At the ML-r²SCAN+rVV10 with HSE06 band edges level, the P6_3/mmc MoTe2 (0001)/Fd-3m C (111) heterojunction shows a band offset VBM(MoTe2) − VBM(C) of 1.01 eV. At the ML-r²SCAN+rVV10 with HSE06 band edges level, the I-42m Cu2CdSnTe4 (001)/Pa-3 MgSe2 (110) heterojunction shows a band offset VBM(Cu2CdSnTe4) − VBM(MgSe2) of 1.03 eV. According to ML-r²SCAN+rVV10 with HSE06 band edges, the Pmn2_1 Te2SO7 (010)/Fd-3m Si (111) heterojunction, coincidence cell 2 has a band offset VBM(Te2SO7) − VBM(Si) of -3.02 eV. At the ML-r²SCAN+rVV10 with HSE06 band edges level, R-3m RbTbSe2(0001) on Fd-3m Si(111) (remark: 4f levels left out) shows a band offset VBM(RbTbSe2) − VBM(Si) of 0.31 eV. At the ML-r²SCAN+rVV10 with HSE06 band edges level, P4/nmm LaSF(001) on P42/nmc ZrO2(101), fit 2 shows a band offset VBM(LaSF) − VBM(ZrO2) of 1.54 eV. At the ML-r²SCAN+rVV10 with HSE06 band edges level, I-42m Cu2ZnSiTe4(001) on P-4m2 AlInP2(001) [zincblende (100)] shows a band offset VBM(Cu2ZnSiTe4) − VBM(AlInP2) of 0.14 eV. According to ML-r²SCAN+rVV10 with HSE06 band edges, I41/amd TiO2(112) on P-62m SrP(10-10) has a band offset VBM(TiO2) − VBM(SrP) of -3.23 eV. At the ML-r²SCAN+rVV10 with HSE06 band edges level, the R-3c Ga2O3 (0001)/P-43m Cu3VSe4 (100) heterojunction shows a band offset VBM(Ga2O3) − VBM(Cu3VSe4) of -1.70 eV. At the ML-r²SCAN+rVV10 with HSE06 band edges level, the C2/m BaBiO3 (111)/R-3m In6As (10-11) heterojunction shows a band offset VBM(BaBiO3) − VBM(In6As) of -0.38 eV. According to ML-r²SCAN+rVV10 with HSE06 band edges, the Fd-3m ZnAl2O4 (111)/R-3 BaSnF6 (11-20) heterojunction has a band offset VBM(ZnAl2O4) − VBM(BaSnF6) of 4.47 eV. At the ML-r²SCAN+rVV10 with HSE06 band edges level, Fm-3m BaSe(100) on Pm-3m Ca3SnO(110) shows a band offset VBM(BaSe) − VBM(Ca3SnO) of -3.28 eV. At the ML-r²SCAN+rVV10 with HSE06 band edges level, the P6_3/mmc BN (0001)/Cmcm La3TaTe7 (001) heterojunction shows a band offset VBM(BN) − VBM(La3TaTe7) of -2.28 eV. According to ML-r²SCAN+rVV10 with HSE06 band edges, the P-4m2 Si3Ge (210) [diamond structure (310)]/I4/mmm Sr3Ti2O7 (001) heterojunction has a band offset VBM(Si3Ge) − VBM(Sr3Ti2O7) of 3.30 eV. At the ML-r²SCAN+rVV10 with HSE06 band edges level, the I4/mmm SnF4 (001)/Pbcn MgNb2O6 (100) heterojunction shows a band offset VBM(SnF4) − VBM(MgNb2O6) of -4.44 eV. According to ML-r²SCAN+rVV10 with HSE06 band edges, the I-42d CuPN2 (101)/I-42d CuInSe2 (103) heterojunction has a band offset VBM(CuPN2) − VBM(CuInSe2) of -0.77 eV. According to ML-r²SCAN+rVV10 with HSE06 band edges, the I4_1/amd ZrSiO4 (110)/R-3m SrSiF6 (10-10) heterojunction has a band offset VBM(ZrSiO4) − VBM(SrSiF6) of 2.02 eV. At the ML-r²SCAN+rVV10 with HSE06 band edges level, the Fm-3m SrO (100)/Pm-3m Ca3SnO (100) heterojunction, coincidence cell 2 shows a band offset VBM(SrO) − VBM(Ca3SnO) of -4.33 eV. At the ML-r²SCAN+rVV10 with HSE06 band edges level, the R-3m Ba2PCl (0001)/P6_3/mmc MoS2 (0001) heterojunction shows a band offset VBM(Ba2PCl) − VBM(MoS2) of 0.89 eV. At the ML-r²SCAN+rVV10 with HSE06 band edges level, the P4/nmm NaMgAs (001)/C2 BaTi2O5 (10-1) heterojunction shows a band offset VBM(NaMgAs) − VBM(BaTi2O5) of 2.83 eV. According to ML-r²SCAN+rVV10 with HSE06 band edges, the Pm-3m Ca3SnO (110)/Pca2_1 ZrO2 (110) heterojunction has a band offset VBM(Ca3SnO) − VBM(ZrO2) of 5.02 eV. According to ML-r²SCAN+rVV10 with HSE06 band edges, the Pmn2_1 Ag3AsS4 (010)/P31c Si3N4 (10-10) heterojunction has a band offset VBM(Ag3AsS4) − VBM(Si3N4) of 0.83 eV. According to ML-r²SCAN+rVV10 with HSE06 band edges, the Pna2_1 ZnSiN2 (010)/Fd-3m MgIn2S4 (100) heterojunction has a band offset VBM(ZnSiN2) − VBM(MgIn2S4) of -0.09 eV. At the ML-r²SCAN+rVV10 with HSE06 band edges level, P42/ncm AuI(001) on P63mc AlN(10-10) shows a band offset VBM(AuI) − VBM(AlN) of 1.32 eV. At the ML-r²SCAN+rVV10 with HSE06 band edges level, the Fd-3m C (110)/F-43m GaP (111)B heterojunction, coincidence cell 2 shows a band offset VBM(C) − VBM(GaP) of -0.29 eV. According to ML-r²SCAN+rVV10 with HSE06 band edges, Fm-3m CaS(100) on C2/m SrBi2O4(100) has a band offset VBM(CaS) − VBM(SrBi2O4) of 0.71 eV. According to ML-r²SCAN+rVV10 with HSE06 band edges, the Pnnm FeP2 (101)/I-4 ZnIn2Se4 (001) heterojunction, coincidence cell 2 has a band offset VBM(FeP2) − VBM(ZnIn2Se4) of 0.43 eV. At the ML-r²SCAN+rVV10 with HSE06 band edges level, the Pn-3m Cu2O (111)/P6_3/mmc LiO (0001) heterojunction, coincidence cell 2 shows a band offset VBM(Cu2O) − VBM(LiO) of 0.58 eV. According to ML-r²SCAN+rVV10 with HSE06 band edges, R-3m KTbS2(0001) on P63mc ZnO(10-10) (remark: 4f levels left out) has a band offset VBM(KTbS2) − VBM(ZnO) of 2.34 eV. At the ML-r²SCAN+rVV10 with HSE06 band edges level, the F-43m VFeSb (110)/Fm-3m NaI (100) heterojunction shows a band offset VBM(VFeSb) − VBM(NaI) of 2.59 eV. According to ML-r²SCAN+rVV10 with HSE06 band edges, the Pcca BiGaO3 (001)/Pnma CaTiO3 (001) heterojunction, coincidence cell 2 has a band offset VBM(BiGaO3) − VBM(CaTiO3) of 1.13 eV. According to ML-r²SCAN+rVV10 with HSE06 band edges, Cm B4C(010) on Fm-3m Xe(111) has a band offset VBM(B4C) − VBM(Xe) of 2.12 eV. According to ML-r²SCAN+rVV10 with HSE06 band edges, the Pnnm OsP2 (101)/F-43m GaAs (100) heterojunction has a band offset VBM(OsP2) − VBM(GaAs) of -0.12 eV.